None of the values below was calculated or measured; each is a machine-learned estimate of what the named method would yield. Some random noise has been added.

The interfacial segregation energy that surrogate DFT-r2SCAN assigns to a single Ti interstitial at the boundary between Ge(001) and a film of MoSi2 (MoSi2 type) (remark: an idealized interface) is -3.14 eV.
Applied to one vanadium atom in an interstitial position placed at the YGe-on-Si(111) interface (remark: an idealized interface), surrogate DFT-r2SCAN gives the best-site segregation energy (interface minus semiconductor interior) as -1.26 eV.
The minimum segregation energy (interface minus semiconductor interior, at the most favourable site) that surrogate DFT-r2SCAN assigns to B on a host lattice site at the boundary between Si(001) and a film of RhSn2 (remark: an idealized interface) is about -1.4 eV.
The surrogate DFT-r2SCAN data give the segregation energy per atom (most stable interface position minus a position inside the semiconductor) for the C_Si substitutional defect at the interface that Si(001) forms with WB (remark: an idealized interface) as about -0.9 eV.
For the bulk-to-interface segregation energy for substitutional Ga on the Si site at the interface of Sc2Pt on Si(001) (remark: an idealized interface), the surrogate DFT-r2SCAN value is -1.5 eV.
If you need the interface segregation energy for one Sb atom in place of a host Ge atom at the Zr2Rh (relaxed from COD 1524522)/Ge(111) interface (remark: an idealized interface), surrogate DFT-r2SCAN gives about -1.3 eV.
Our surrogate DFT-r2SCAN estimate of the interface segregation energy for Ga on a host lattice site sitting between the LaGa2 (relaxed from COD 8101139) film and the Si(110) surface (remark: an idealized interface) is -1.1 eV.
The interfacial segregation energy for the HfGe2 (C49)/Si(001) interface with an interstitial Fe atom (remark: an idealized interface), according to surrogate DFT-r2SCAN, is -2.50 eV.
Checked the surrogate DFT-r2SCAN segregation energy (best interface site versus semiconductor bulk, negative values favour pile-up) for Mg on a host lattice site at the interface that SiGe(110) forms with CoSi2 (fluorite type) (remark: an idealized interface) and got -1.78 eV.
The short answer is that the surrogate DFT-r2SCAN interfacial segregation energy (energy at the preferred interface site, taking the semiconductor interior as zero) for the F_i defect at the plane of contact between Al2O3 and Si3Ge(001) (remark: an idealized interface; a learned potential made the glass) is about -2.46 eV.
For a system consisting of a single Ru interstitial at the buried interface of Mo (bcc)-covered Si(001) (remark: an idealized interface), the surrogate DFT-r2SCAN segregation energy (final minus initial energy as the dopant leaves the semiconductor interior for the best interface site) is about -1.8 eV.
Surrogate DFT-r2SCAN | interstitial Al at the interface that Si(110) forms with HfN (remark: an idealized interface) | dopant segregation energy (positive if the dopant prefers the semiconductor interior to every interface site) | -2.05 eV
With surrogate DFT-r2SCAN, the bulk-to-interface segregation energy for a single F interstitial at the interface that SiGe(110) forms with RuO2 (remark: an idealized interface) is -1.87 eV.
